A fitted model's guesses for materials that may not exist (not first-principles results)

orthorhombic In-Ir-Pd-Pt compound In8Ir5Pd2Pt5 (space group Pmm2) | ML-r2SCAN | average imaginary part of the interband relative permittivity (800–2500 nm) 39.0